Task: estimate the ML-r2SCAN+rVV10 result for Se14H8Au4N2OS [P-1].
Answer: energy of formation -0.15 eV per atom